Machine-learning estimates, not calculations

crystal  theory  remark  work of separation [J/m²]
cubic ZrN(100)/trigonal PtS2(0001)  estimated r2SCAN+rVV10  this method failed a lab check: work of separation  1.82
hexagonal MoC(11-20)/cubic BaMoO3(100)  estimated r2SCAN+rVV10  -  2.9
rhombohedral Y2C(10-14)/cubic SrO(100)  estimated r2SCAN+rVV10  this method failed a lab check: work of separation  1.67
orthorhombic TaIrTe4(001)/cubic RuAl(111)  estimated r2SCAN+rVV10  -  1.88
rhombohedral Ti8C5(01-15)/hexagonal Hf2S(0001)  estimated r2SCAN+rVV10  -  3.51
Fm-3m Ag(100) on Fm-3m LiI(110)  estimated r2SCAN+rVV10  this method failed a lab check: work of separation  0.52
tetragonal CdZnTe2(001) [zincblende (100)]/orthorhombic Ba2PdF6(100)  estimated r2SCAN+rVV10  -  0.89
cubic Rh2P(110)/cubic Pt(111)  estimated r2SCAN+rVV10  -  3.4
cubic Co(100)/trigonal Ti3O(0001)  estimated r2SCAN+rVV10  -  5.32
cubic PaIr3(100)/tetragonal LaCuOSe(101)  estimated r2SCAN+rVV10  this method failed a lab check: work of separation  2.01
trigonal Ge3N4(10-10)/orthorhombic YScO3(001)  estimated r2SCAN+rVV10  -  2.81
rhombohedral PtCoO2(0001)/tetragonal AuBr(001)  estimated r2SCAN+rVV10  this method failed a lab check: work of separation  1.24